# ML estimates for known or invented materials

Calculations on InBP8 in No. 11 with ML-DFT (r2SCAN) yield a frequency of the strongest IR mode of 524 cm-1.

With ML-DFT (r2SCAN), we obtain for Tl2CuMgScTe4 in No. 160 a frequency of the strongest IR mode of 188 cm-1.

Calculations on Be2V2O7 in No. 2 with ML-DFT (r2SCAN) yield a frequency of the strongest IR mode of 780 cm-1.

With ML-DFT (r2SCAN), we obtain for BaZnF4 in Cmc21 a frequency of the strongest IR mode of 206 cm-1.

With ML-r²SCAN+rVV10 and r²SCAN, we obtain for SrGa2P2 in No. 166 a frequency of the strongest IR mode of 277 cm-1.

Calculations on La2ZnO4 in No. 138 with ML-PBEsol+U yield a frequency of the strongest IR mode of 191 cm-1.

Calculations on orthorhombic dicalcium stannide with ML-DFT (r2SCAN) yield a frequency of the strongest IR mode of 137 cm-1.

Calculations on KRbTeO4 in No. 40 with ML-r²SCAN and HSE06 yield a frequency of the strongest IR mode of 744 cm-1.

With ML-r²SCAN and HSE06, we obtain for Sr2HoSbO6 in P21/c a frequency of the strongest IR mode of 491 cm-1.

With ML-DFT (r2SCAN), we obtain for Co2TiSnO6 in No. 12 a frequency of the strongest IR mode of 370 cm-1.

With ML-r²SCAN+U and HSE06, we obtain for InGaF6 in No. 148 a frequency of the strongest IR mode of 547 cm-1.

Calculations on SrP3 in No. 14 with ML-r²SCAN+rVV10 and r²SCAN yield a frequency of the strongest IR mode of 230 cm-1.